Estimated by a model fitted to DFT

Al2O3 in C2/m, Ba interstitial [+2], θ-phase by ML-predicted HSE06 → migration barrier 1.39 eV
monoclinic HfO2, H at an interstitial site as a nearest neighbour of Sn on the Hf sublattice by ML-HSE06 → binding energy (attraction positive) for Sn_Hf(0) + H_i(+1) → Sn_Hf–H_i(+1) 0.1 eV
4H-SiC in P63mc, Ga_Si substitutional defect next to Ni occupying one Si site by ML-estimated HSE06 (remark: shallow levels aren't counted) → transition level for -2/-3 relative to the VBM 2.67 eV